The following values are all machine-learning estimates of the named functional's results, rather than calculations or measurements. Some random noise has been added.

The ML-r2SCAN data give the impurity-modified work of separation for a layer of Pb(001) on a substrate of TaSi2(10-11) with 9.9 atoms of Cl per square nanometre sandwiched between them (remark: not checked against measurements) as 0.2 J m-2.
For LaOCl(001) covered first with S at a coverage of 0.25 ML and then with Mo(110) (remark: not checked against measurements), the relaxed work of separation (cost per unit area of detaching the film, with the impurity on the more favourable face) at the ML-r2SCAN level of theory is about 0.07 J m-2.
Within ML-r2SCAN, the separation energy per unit area (after relaxation, impurity kept on the side that minimizes the energy) for the Cr(110)/NbN(110) interface after the addition of S at a dose of 5.2e14 cm^-2 (remark: not checked against measurements) comes to 1.4 J m-2.
In the case of Cd(0001) on zinc blende-structured SiC(110) with 5.0e14 atoms/cm² of Mn where the two meet (remark: not checked against measurements), the work of separation (relaxed, with the impurity staying on whichever surface gives the lower energy) from ML-r2SCAN is 1.5 J m-2.
According to ML-r2SCAN, the work of separation (relaxed separated slabs minus the joined interface, per unit area, with the impurity on its preferred side) for a film of Cr(110) on B-terminated ScB2(11-21) with 7.2 atoms/nm² of O at the interface (remark: not checked against measurements) equals 2.7 J m-2.
According to ML-r2SCAN, the work of separation after relaxation for W(110) in contact with NbN(110) across an interface containing 2/3 ML of B (remark: not checked against measurements) equals about 4.0 J m-2.
The predicted film-substrate work of separation (including relaxation, with the impurity remaining on the surface where it is more stable) for Pt3Sn(111) deposited over 11.8 atoms of Cl per square nanometre on MgF2(101) (remark: not checked against measurements), using ML-r2SCAN, is 0.1 J m-2.
